Surrogate-model predictions

Task: estimate the ML-r2SCAN+rVV10 result for CuZn(110) on Sr-ended SrZrO3(101) (orthorhombic perovskite structure) (remark: this method failed a lab check: a work of adhesion's change between two substrates).
Answer: work of interfacial separation per unit area 1.08 J/m^2